Estimates, from a fitted model

Columns: ML-estimated index of refraction; ML-estimated isotropic shear modulus [GPa]; ML-estimated forbidden gap [eV]
Ca3Ga2Sn3S12 is 2.31, 20, 2.58
Ag$_{2}$O$_{4}$PRb is 1.79, 17, 3.11
AuO$_{4}$Ta is 2.35, 52, 2.36
Mg$_{2}$O$_{12}$Rb$_{2}$Se$_{3}$ is 1.60, 25, 5.07
Ba2NF (Fd-3m) is 2.21, 23, 1.98
C$_{2}$K$_{2}$O$_{6}$Zn is 1.62, 25, 5.65
Ca$_{2}$O$_{32}$Rb$_{3}$Se$_{9}$Tl$_{3}$ is 1.71, 15, 3.48
Cl$_{3}$H$_{12}$InO$_{6}$ is 1.57, 10, 5.34
Ce1.97La0.03O3 is 2.08, 52, 2.52
KSCN$_{0.25}$O$_{0.75}$ is 1.72, 8, 3.50
ClH$_{6}$O$_{4}$P is 1.50, 7.7, 7.04
NaO$_{12}$P$_{3}$Re$_{2}$ is 1.81, 37, 2.12
scandium bromide (ScBr$_{3}$) is 1.98, 10, 3.95
Cl$_{2}$O$_{17}$Se$_{7}$Y$_{2}$ is 1.85, 19, 4.66
BBrH$_{4}$Na$_{2}$O$_{4}$ is 1.55, 19, 5.86
CoO$_{8}$P$_{2}$Pb$_{2}$ (P$\bar{1}$) is 1.91, 30, 3.55